These calculated values have been blurred a little, so none is exact

HfZrO4 (space group Pc), nearest-neighbor pair of an extra, interstitial H atom and Sr in place of one Hf atom, an ordered alloy | approximate HSE06 (remark: the host may rearrange around Sr_Hf–H_i(+2); the host may rearrange around Sr_Hf(+1)) | reaction energy gain for Sr_Hf(+1) + H_i(+1) → Sr_Hf–H_i(+2) 0.43 eV
monoclinic ZrO2, F_O substitutional defect with Sc substituting for Zr as its nearest neighbour | approximate HSE06 | reaction energy gain for F_O(+1) + Sc_Zr(-1) → F_O–Sc_Zr(0) 0.29 eV
GaAs, Cl interstitial carrying total charge +1, zinc-blende | approximate HSE06 | migration energy (in all three dimensions) 1.17 eV
orthorhombic Si2N2O, substitutional nitrogen on the oxygen sublattice paired with nitrogen replacing an oxygen atom | approximate HSE06 | ε(0/-2) above the valence band maximum 2.29 eV
4H-SiC, 1NN complex of the Si vacancy with the V_Si defect | approximate HSE06 (remark: v_Si–v_Si(-3) can rearrange into a lower defect; the host may rearrange around v_Si–v_Si(-3); v_Si–v_Si(-4) can rearrange into a lower defect; v_Si–v_Si(-4) may not be converged) | -3/-4 thermodynamic level (from VBM) 2.85 eV
wurtzite AlN, one Ge atom in place of a host Al atom adjacent to an interstitial H atom | approximate HSE06 | binding energy (attraction positive) for Ge_Al(-1) + H_i(-1) → Ge_Al–H_i(-2) -0.3 eV
c-Si, first-neighbour pair formed by the Si vacancy and substitutional In on the Si site | approximate HSE06 | charge-conserving binding energy for In_Si(-1) + v_Si(+1) → In_Si–v_Si(0) 2.39 eV
wurtzite GaN, complex of cadmium on the gallium site and a gallium vacancy | approximate HSE06 (remark: Cd_Ga–v_Ga(+2) can rearrange into a lower defect; the host may rearrange around Cd_Ga–v_Ga(+2); Cd_Ga–v_Ga(+1) can rearrange into a lower defect; the host may rearrange around Cd_Ga–v_Ga(+1); Cd_Ga–v_Ga can rearrange into a lower defect) | location of ε(+2/+1) above the valence band edge 0.6 eV
alpha-Al2O3, N on the O site paired with Y at an Al site | approximate HSE06 | ε(0/-1) above the valence band maximum 3.74 eV
monoclinic HfO2 (space group P21/c), Li interstitial and In on the Hf sublattice on neighbouring sites | approximate HSE06 | neutral binding energy 5.45 eV
InGaZnO4 (space group P2/m), Hf on the In sublattice directly beside a vacancy on the Zn sublattice, an ordered alloy | approximate HSE06 (remark: the host may rearrange around Hf_In–v_Zn(+1)) | charge transition level (+1/-1) below the conduction band minimum 1.84 eV
HfSiO4 (space group I41/amd), F migration by the interstitial mechanism, zircon-type, charge +1 | approximate r2SCAN | rate-limiting migration barrier (along [1 0 0]) 2.18 eV